Predictions of a model fitted to DFT for materials that may not exist (not simulated directly)

Crystal; Method; Free energy of grain boundary segregation [eV]
Rh in Ni at 750 K; ML-r2SCAN meta-GGA; -0.24
Tl solute in W at 750 K; ML-r2SCAN meta-GGA; -1.86
Te in Cu at 400 K; ML-r2SCAN meta-GGA; -0.97
Cu solute in Au at 500 K; ML-r2SCAN meta-GGA; -0.14